Machine-learning estimates, not calculations

{"formula": "monoclinic ZrO2", "case": "Cu on Zr's site next to F on O's site", "xc": "ML-predicted HSE06", "remark": "shallow levels aren't counted", "ε(+2/+1) above the valence band maximum [eV]": 0.24}
{"formula": "zinc-blende SiC", "case": "extra F atom between lattice sites immediately neighbouring Al on the Si sublattice", "xc": "estimated HSE06", "remark": "shallow levels aren't counted", "ε(0/-2) − E_V [eV]": 1.48}
{"formula": "theta-Al2O3", "case": "first-neighbour pair formed by substitutional Zr on the Al site and substitutional Re on the Al site", "xc": "ML-HSE06", "remark": "shallow levels aren't counted", "-1/-2 thermodynamic level (from VBM) [eV]": 6.31}
{"formula": "wurtzite GaN", "case": "1NN complex of a single Zn atom replacing Ga with C at an interstitial site", "xc": "ML-estimated HSE06", "remark": "shallow levels aren't counted", "ε(0/-1) − E_V [eV]": 2.53}